Surrogate-model predictions

Q: What does estimated r2SCAN+rVV10 give for Ti3B4(001) on a tantalum pentoxide (111) substrate (remark: this method failed a lab check: work of separation)?
A: The W_sep is 2.72 J/m^2.

Q: What does estimated r2SCAN+rVV10 give for R-3m B6P(01-12) on P63mc InN(10-10)?
A: The W_sep is 2.93 J/m^2.

Task: estimate the estimated r2SCAN+rVV10 result for gold(111) on a VIr3(110) substrate.
Answer: W_sep 3.26 J/m^2

Q: What does estimated r2SCAN+rVV10 give for aluminum diboride (10-11) on a calcium chloride (010) substrate (remark: this method failed a lab check: work of separation)?
A: The W_sep is 0.43 J/m^2.

Q: What does estimated r2SCAN+rVV10 give for Im-3m Mo(110) on P21/m ZrSe3(001) (remark: this method failed a lab check: work of separation)?
A: The W_sep is 2.16 J/m^2.

Q: What does estimated r2SCAN+rVV10 give for hexagonal gallium nitride (10-10) on an ilmenite-type calcium stannate (01-12) substrate?
A: The W_sep is 1.39 J/m^2.

Q: What does estimated r2SCAN+rVV10 give for yttrium dihydride (110) on a cadmium cyanamide (01-12) substrate (remark: this method failed a lab check: work of separation)?
A: The W_sep is 1.55 J/m^2.

Task: estimate the estimated r2SCAN+rVV10 result for Cu2CdSiTe4(110) on a cubic cadmium sulfide (110) substrate.
Answer: W_sep 0.73 J/m^2

Task: estimate the estimated r2SCAN+rVV10 result for I4/mmm VNi3(001) on P2/c InNbO4(11-1) (remark: this method failed a lab check: work of separation).
Answer: W_sep 2.63 J/m^2

Task: estimate the estimated r2SCAN+rVV10 result for ThNi2(0001) on a VIr3(111) substrate.
Answer: W_sep 4.59 J/m^2

Task: estimate the estimated r2SCAN+rVV10 result for YbPd(111) on a scandium monotelluride (10-10) substrate.
Answer: W_sep 1.28 J/m^2

Q: What does estimated r2SCAN+rVV10 give for iron(110) on top of gallium oxide (11−20) (corundum structure) (remark: this method failed a lab check: a work of adhesion's change between two substrates)?
A: The W_sep is 2.15 J/m^2.

Task: estimate the estimated r2SCAN+rVV10 result for hexagonal cadmium sulfide (10-10) on a barium hexafluorogermanate (11-20) substrate.
Answer: W_sep 0.31 J/m^2

Q: What does estimated r2SCAN+rVV10 give for magnesium aluminate (110) on an yttrium platinum antimonide (110) substrate?
A: The W_sep is 1.2 J/m^2.

Q: What does estimated r2SCAN+rVV10 give for Fm-3m Al(110) on Fm-3m Ni(110)?
A: The W_sep is 4.51 J/m^2.

Task: estimate the estimated r2SCAN+rVV10 result for CZTS(100) on a tetragonal zirconia(100) substrate.
Answer: W_sep 0.46 J/m^2

Task: estimate the estimated r2SCAN+rVV10 result for silver(111) on a gallium arsenide (111)A substrate (remark: this method failed a lab check: work of separation).
Answer: W_sep 1.24 J/m^2

Task: estimate the estimated r2SCAN+rVV10 result for YCuS2(100) on a Ba2Bi2O5(011) substrate.
Answer: W_sep 0.8 J/m^2

Task: estimate the estimated r2SCAN+rVV10 result for Ti3InN(100) on a Nb5Te4(110) substrate.
Answer: W_sep 1.6 J/m^2

Q: What does estimated r2SCAN+rVV10 give for Sb2Te(0001) on a ditantalum silicide (112) substrate?
A: The W_sep is 2.27 J/m^2.

Q: What does estimated r2SCAN+rVV10 give for cobalt aluminide (110) on top of Ta-terminated tantalum nitride (10−12) (tungsten carbide structure) (remark: this method has passed no lab check, and failed one on pairs that react)?
A: The W_sep is 3.72 J/m^2.

Task: estimate the estimated r2SCAN+rVV10 result for P4/mmm TiAlN2(001) [rock salt (100)] on Fm-3m Au(110).
Answer: W_sep 2.15 J/m^2

Task: estimate the estimated r2SCAN+rVV10 result for Pm-3n Nb3Pt(110) on P-3m1 Ti2O(0001).
Answer: W_sep 4.98 J/m^2

Q: What does estimated r2SCAN+rVV10 give for gallium selenide (0001) [P63/mmc] on a silver thioarsenate (010) substrate?
A: The W_sep is 0.28 J/m^2.